ML estimates for materials that may not exist (not first-principles results)

ML-DFT (r2SCAN) predicts that Co in hcp Co at 450 K has a grain boundary segregation free energy of -0.10 eV.